Compound & Theory & Remark & Estimated Tauc gap [eV] \\
\hline
a-Al-K-Na-O (cation ratio Al:K:Na = 57:24:19) & ML-r2SCAN with HSE06's shift & a learned potential made the glass; this method failed a lab check & 4.70 \\
a-Al₃₅.₆Na₁₃.₈O₃₁.₄N₁₉.₂ & ML-r2SCAN with HSE06's shift & a learned potential made the glass; this method failed a lab check & 4.01 \\
a-Si-P-Y-O (cation ratio Si:P:Y = 61:34:5) & ML-r2SCAN with HSE06's shift & a learned potential made the glass; this method failed a lab check & 7.24 \\
amorphous Ge57Ta43 oxide & ML-r2SCAN with HSE06's shift & a learned potential made the glass; this method failed a lab check & 5.00 \\
a-Li-Ga-Se (29 at.% Ga and 29 at.% Se, balance Li) & ML-r2SCAN with HSE06's shift & a learned potential made the glass; this method failed a lab check & 1.92 \\
a-Hf₂₆.₆Al₉.₄Zr₃.₁O₃₅.₃N₂₅.₆ & ML-r2SCAN with HSE06's shift & a learned potential made the glass; this method failed a lab check & 3.49 \\
a-Hf-La-Al-Zr-O (cation ratio Hf:La:Al:Zr = 34:32:17:17) & ML-r2SCAN with HSE06's shift & a learned potential made the glass; this method failed a lab check & 5.44 \\
amorphous Si65N20La8B7 oxide & ML-r2SCAN with HSE06's shift & a learned potential made the glass; this method failed a lab check & 5.68 \\
a-Al₄₃.₉Si₁.₄O₂₇.₄N₂₇.₄ & ML-r2SCAN with HSE06's shift & a learned potential made the glass; this method failed a lab check & 4.21 \\
a-Hf₁₁.₂Y₁₀Si₁₀Zr₈.₈O₃₀.₆N₂₉.₄ & ML-r2SCAN with HSE06's shift & a learned potential made the glass; this method failed a lab check & 3.48 \\
a-Si₂₆.₈Al₁₃.₂O₃₃N₂₇ & ML-r2SCAN with HSE06's shift & a learned potential made the glass; this method failed a lab check & 5.25 \\
amorphous Ge26As8S38Te28 & ML-r2SCAN with HSE06's shift & a learned potential made the glass; this method failed a lab check & 1.05 \\
a-Se-Sn-In-Te (9 at.% Sn, 7 at.% In and 3 at.% Te, balance Se) & ML-r2SCAN with HSE06's shift & a learned potential made the glass; this method failed a lab check & 1.17 \\
a-Hf-Al-Ti-Nb-O (cation ratio Hf:Al:Ti:Nb = 32:33:24:11) & ML-r2SCAN with HSE06's shift & a learned potential made the glass; this method failed a lab check & 4.28 \\
a-(B₀.₇₆Y₀.₁₃Bi₀.₁₁)₂O₃ & ML-r2SCAN with HSE06's shift & a learned potential made the glass; this method failed a lab check & 5.17 \\
amorphous Zr77Ba15As8 oxide & ML-r2SCAN with HSE06's shift & a learned potential made the glass; this method failed a lab check & 5.07 \\
amorphous Si60Al26Y14 oxide & ML-r2SCAN with HSE06's shift & a learned potential made the glass; this method failed a lab check & 6.59 \\
a-Zr-Ca-Te-O (cation ratio Zr:Ca:Te = 48:39:13) & ML-r2SCAN with HSE06's shift & a learned potential made the glass; this method failed a lab check & 4.43 \\
amorphous Hf31S40Pb29 & ML-r2SCAN with HSE06's shift & a learned potential made the glass; this method failed a lab check & 1.76 \\
amorphous Si52Zr28Ge20 oxide & ML-r2SCAN with HSE06's shift & a learned potential made the glass; this method failed a lab check & 5.83 \\
a-(Sr₀.₇₇Mg₀.₂₃)O & ML-r2SCAN with HSE06's shift & a learned potential made the glass; this method failed a lab check & 3.81 \\
a-Si-Sc-La-O (cation ratio Si:Sc:La = 48:30:22) & ML-r2SCAN with HSE06's shift & a learned potential made the glass; this method failed a lab check & 6.18 \\
amorphous Zr54Si40K6 oxide & ML-r2SCAN with HSE06's shift & a learned potential made the glass; this method failed a lab check & 5.48 \\
a-Ti-Nb-La-Si-O (cation ratio Ti:Nb:La:Si = 58:26:8:8) & ML-r2SCAN with HSE06's shift & a learned potential made the glass; this method failed a lab check & 4.14 \\